## Sn3VCa [P63/mmc]
ML-r²SCAN results
T_MFA: 827 K

## MgCu2AsS4 [P3m1]
ML-r²SCAN results
imaginary part of the interband dielectric function at 0.5 eV: 8.5